Estimates for ideal, clean interfaces

## Cr<sub>3</sub>C<sub>2</sub>(001) [Pnma]/Ca<sub>4</sub>P<sub>2</sub>O(001) [I4/mmm] interface
surrogate r2SCAN+rVV10 results
remark: this method failed a lab check: work of separation
W<sub>sep</sub>: 1.8 J m⁻²

## CuAl<sub>2</sub>(110) [I4/mcm]/TaNi<sub>3</sub>(001) [Pmmn] interface
surrogate r2SCAN+rVV10 results
W<sub>sep</sub>: 4.08 J m⁻²

## HfB<sub>12</sub>(100) [Fm-3m]/HfN(100) [Fm-3m] interface
surrogate r2SCAN+rVV10 results
W<sub>sep</sub>: 3.02 J m⁻²

## Y<sub>4</sub>C<sub>5</sub>(100) [Pbam]/Bi<sub>2</sub>Se<sub>3</sub>(0001) [R-3m] interface
surrogate r2SCAN+rVV10 results
remark: this method failed a lab check: work of separation
W<sub>sep</sub>: 1.18 J m⁻²

## YbPd(110) [Pm-3m]/SiO<sub>2</sub>(001) [I-42d] interface
surrogate r2SCAN+rVV10 results
remark: this method failed a lab check: work of separation
W<sub>sep</sub>: 2.51 J m⁻²

## Im-3m W(110) on P21/c TlAsS2(001)
surrogate r2SCAN+rVV10 results
remark: this method failed a lab check: work of separation
W<sub>sep</sub>: 2.58 J m⁻²

## Bi<sub>2</sub>Ir<sub>2</sub>O<sub>7</sub>(110) [Fd-3m]/ZrS(001) [P4/nmm] interface
surrogate r2SCAN+rVV10 results
W<sub>sep</sub>: 1.9 J m⁻²

## YbPd(111) [Pm-3m]/CaSnO<sub>3</sub>(0001) [R-3] interface
surrogate r2SCAN+rVV10 results
remark: this method failed a lab check: work of separation
W<sub>sep</sub>: 1.49 J m⁻²

## Os(0001)/BaWO<sub>4</sub>(101) interface
surrogate r2SCAN+rVV10 results
remark: this method failed a lab check: a work of adhesion's change between two substrates
W<sub>sep</sub>: 0.64 J m⁻²

## P42/mnm GeO2(110) on R3m ZrCl2(0001)
surrogate r2SCAN+rVV10 results
W<sub>sep</sub>: 0.39 J m⁻²

## Cu<sub>2</sub>SnTe<sub>3</sub>(010) [Imm2]/LaCuO<sub>3</sub>(10-14) [R-3c] interface
surrogate r2SCAN+rVV10 results
W<sub>sep</sub>: 0.77 J m⁻²

## FePt(001) [P4/mmm]/Po(100) [Pm-3m] interface
surrogate r2SCAN+rVV10 results
W<sub>sep</sub>: 2.5 J m⁻²

## HfN(100) [Fm-3m]/CoSi<sub>2</sub>(111) [Fm-3m] interface
surrogate r2SCAN+rVV10 results
W<sub>sep</sub>: 2.57 J m⁻²

## Ca<sub>3</sub>WO<sub>6</sub>(001) [P2<sub>1</sub>/c]/TlBr(110) [Pm-3m] interface
surrogate r2SCAN+rVV10 results
W<sub>sep</sub>: 0.85 J m⁻²

## P63/mmc Mg(10-11) on Pbcn Mo2C(101)
surrogate r2SCAN+rVV10 results
W<sub>sep</sub>: 2.86 J m⁻²

## In<sub>6</sub>WO<sub>12</sub>(0001) [R-3]/Na<sub>2</sub>S(111) [Fm-3m] interface
surrogate r2SCAN+rVV10 results
W<sub>sep</sub>: 0.56 J m⁻²

## Ba(110)/NbSi<sub>2</sub>(11−21) interface
surrogate r2SCAN+rVV10 results
remark: this method has passed no lab check, and failed one on pairs that react
W<sub>sep</sub>: 1.85 J m⁻²

## YZn(110) [Pm-3m]/RbHoO<sub>2</sub>(0001) [R-3m] interface
surrogate r2SCAN+rVV10 results
remark: this method failed a lab check: work of separation
W<sub>sep</sub>: 0.29 J m⁻²

## ZrSi<sub>2</sub>(010) [Cmcm]/RbO(011) [Immm] interface
surrogate r2SCAN+rVV10 results
remark: this method failed a lab check: work of separation
W<sub>sep</sub>: 0.55 J m⁻²

## GaF<sub>3</sub>(0001) [R-3c]/CaMg<sub>2</sub>Sb<sub>2</sub>(0001) [P-3m1] interface
surrogate r2SCAN+rVV10 results
W<sub>sep</sub>: 2.22 J m⁻²

## YH<sub>2</sub>(111) [Fm-3m]/ZnV<sub>2</sub>O<sub>6</sub>(201) [C2/m] interface
surrogate r2SCAN+rVV10 results
remark: this method failed a lab check: work of separation
W<sub>sep</sub>: 2.8 J m⁻²

## CoSi(110) [P2<sub>1</sub>3]/MgSe(100) [Fm-3m] interface
surrogate r2SCAN+rVV10 results
remark: this method failed a lab check: work of separation
W<sub>sep</sub>: 0.45 J m⁻²

## Fm-3m NiSi2(110) on Pmmn CuTe(001)
surrogate r2SCAN+rVV10 results
W<sub>sep</sub>: 0.48 J m⁻²

## Ni<sub>3</sub>Sn<sub>4</sub>(100) [C2/m]/Si(110) [Fd-3m] interface
surrogate r2SCAN+rVV10 results
remark: this method failed a lab check: work of separation
W<sub>sep</sub>: 2.99 J m⁻²